Machine-learned estimates follow: all values approximate what the named method would give, and none is a calculation or measurement. Some random noise has been added.

The pair dissociation energy (energy needed to split the neutral pair into isolated neutral defects) that ML-HSE06 assigns to an interstitial Li atom as a nearest neighbour of an interstitial H atom in SiGe (F-43m) is 0.8 eV.
For an extra Zr atom between lattice sites in the first coordination shell of Ca substituting for Ge in SiGe, ordered as zinc blende (the real alloy is random), ML-HSE06 gives the pair binding energy (neutral charge states, negative if unbound) as 2.59 eV.
For a pair of adjacent defects in SiGe, ordered as zinc blende (the real alloy is random) comprising Mg on the Si sublattice and interstitial Au (remark: all defects neutral), the binding energy expected from ML-HSE06 is 1.65 eV.
Based on ML-HSE06, the sequential binding energy (energy with which the preformed neutral cluster holds one further neutral interstitial) for an extra Ti atom between lattice sites added to a vacancy whose nearest neighbours include three Al in silicon is estimated at 2.05 eV.
Estimated attachment energy (one extra neutral interstitial joining a neutral cluster, positive if bound) for interstitial S held at a dopant-vacancy complex of composition ZnV in germanium (ML-HSE06): about 4.4 eV.
For a system consisting of a vacancy decorated with one Ga on adjacent substitutional sites in silicon with Cu at an interstitial site attached (remark: all defects neutral), the ML-HSE06 incremental interstitial binding energy is 3.58 eV.
The short answer is that the ML-HSE06 neutral complex binding energy for one Ta atom in an interstitial position with a substitutional Fe atom as its nearest neighbour in Ge (Fd-3m) is 2.8 eV.
The value we adopt for the ML-HSE06 neutral-interstitial binding energy of vanadium at an interstitial site trapped by a cluster of two Al substituted next to a vacancy in germanium is 2.6 eV.
We consider the dopant-decorated vacancy Al3V in Ge (Fd-3m) after capturing N at an interstitial site (remark: all defects neutral), for which the ML-HSE06 interstitial-to-cluster binding energy is about 5.66 eV.
